Task: estimate the ML model of a learned potential result for As25Se40Te35 glass.
Answer: mass density 4.87 g/cm³